Estimated by a model fitted to DFT

compound; space group; case; functional; remark; result
3C-SiC; F4̄3m; P–vacancy complex (P_C–Va_C); ML-estimated hybrid DFT (HSE06); shallow levels aren't counted; charge-state transition level (+1/0) referenced to the VBM 2.09 eV
baddeleyite (ZrO₂); -; Y–Be complex (Y_Zr–Beᵢ); surrogate hybrid DFT (HSE06); shallow levels aren't counted; charge-state transition level (+1/−1) referenced to the VBM 4.48 eV
ferroelectric orthorhombic HfO₂; -; Ag–W complex (Ag_Hf–W_Hf); ML-predicted hybrid DFT (HSE06); shallow levels aren't counted; charge-state transition level (−7/−8) referenced to the VBM 6.07 eV
α-Al2O3; R-3c; B on Al's site next to interstitial vanadium (V, which isn't a vacancy); ML-estimated hybrid DFT (HSE06); shallow levels aren't counted; charge-state transition level (+2/+1) referenced to the VBM 3.95 eV
w-AlN; -; As–W complex (As_Al–W_Al); ML-estimated hybrid DFT (HSE06); shallow levels aren't counted; charge-state transition level (0/−1) referenced to the VBM 4.59 eV